# Learned estimates of DFT results for possibly hypothetical materials (not simulated directly)

ML-r2SCAN predicts that Pb3Sb4O9 [R3] has a clamped-ion dielectric permittivity ε(∞) of 4.8.
ML-HSE06 gives Na3BO3 [P21/c] an estimated band gap of 4.9 eV.
ML-r2SCAN gives TlDy₄In₃Se₈ [No. 166] (remark: without LO-TO splitting) a highest Γ-point phonon frequency of 177 cm^-1.
ML-HSE06 predicts that C₂₄H₂₀BrNO₃ [No. 1] has an estimated band gap of 3.7 eV.
ML-HSE06 predicts that BaPd₂P [No. 141] has an estimated band gap of 0.0 eV.
ML-r2SCAN+rVV10 gives the (103) surface of Nb5InSb2 [I4/mcm] a work function φ of 4.1 eV.
ML-r2SCAN predicts that CeRhGe(101̄1) [No. 189] has an E_ads(S) from r2SCAN of -2.8 eV.
ML-r2SCAN+rVV10 gives AuInTe₂ [No. 60] (remark: without LO-TO splitting) a highest Γ-point phonon frequency of 207 cm^-1.
ML-r2SCAN gives LaFe2Zn5 [Immm] a bulk resistivity at room temperature of 47 μΩ cm.
ML-r2SCAN with HSE06 band edges predicts that interstitial hydrogen in PbCO₃ [No. 62] (remark: further charges may be stable) has a transition level ε(+/0) measured from the VBM of 3.2 eV.
ML-HSE06+SOC predicts that the HgₓMg₁₋ₓS (x = 0.5625)–AlSb heterointerface, coherently strained to (001)-oriented InP (remark: this method failed a lab check) has a hole barrier from Hg₀.₅₆₂₅Mg₀.₄₃₇₅S into AlSb of -1.6 eV.
ML-r2SCAN gives CuZrPS₂ [No. 36] a low-frequency dielectric constant of 17.